Approximate values from a learned model for materials that may not exist.

orthorhombic Zr3ZnN [Cmcm] | ML-r²SCAN | unscreened plasma frequency ωp from the r²SCAN functional: 3.35 eV
amorphous Ga86In14 oxide | ML-r2SCAN+rVV10 (remark: a learned potential made the glass) | formation energy E_f: -1.97 eV per atom
a-La0.6Pt0.4O1.46N0.16 gate dielectric on GaN | ML-r2SCAN with hybrid band edges (remark: a learned potential made the glass; this method failed a lab check) | conduction-band offset ΔEc (La0.6Pt0.4O1.46N0.16 relative to GaN): 1.08 eV
hexagonal InN(0001)A/monoclinic Sc2Si2O7(010) interface | ML-r2SCAN+rVV10 (remark: this method failed a lab check) | work of separation (WoS): 1.79 J/m²